These calculated values have been blurred a little, so none is exact

Formula  Space group  System  Theory  Remark  Result
wurtzite GaN  -  As_N substitutional defect adjacent to B on the Ga sublattice  approximate HSE06  As_N–B_Ga(+4) may not be converged  association energy for As_N(+1) + B_Ga(+1) + 2 h⁺ → As_N–B_Ga(+4) 2.55 eV
HfSiO4  -  W interstitial carrying total charge +2, zircon-type, unpaired electrons: 2  approximate r2SCAN  -  rate-limiting migration barrier (along [0 0 1]) 1.76 eV
α-Al2O3  R-3c  nearest-neighbor pair of an extra, interstitial O atom and F replacing an O atom  approximate HSE06  the host may rearrange around F_O–O_i(+2); the host may rearrange around F_O–O_i(+1)  +2/+1 thermodynamic level (from VBM) 1 eV
HfZrO4  Pc  nearest-neighbor pair of W at a Hf site and substitutional Al on the Hf sublattice, an ordered alloy  approximate HSE06  -  stabilization energy of the pair in Al_Hf(0) + W_Hf(+2) → Al_Hf–W_Hf(+2) 0.6 eV
monoclinic ZrO2  -  first-neighbour pair formed by interstitial H and Ta at a site normally held by Zr  approximate HSE06  -  transition level for 0/-1 relative to the VBM 4.91 eV
In0.5Ga0.5As, with In and Ga in alternate (001) planes (the real alloy is mostly random)  -  first-neighbour pair formed by the Si-on-Ga substitution and Zn at a site normally held by Ga  approximate HSE06  -  neutral binding energy 1.22 eV
4H-SiC  P63mc  single C atom replacing Si and Ge occupying one Si site on neighbouring sites  approximate HSE06  -  E_B (neutral) -0.07 eV
zinc-blende AlAs  -  complex of a Be atom occupying an Al site and a missing As atom  approximate HSE06  -  position of the +2/0 level above the VBM 0.58 eV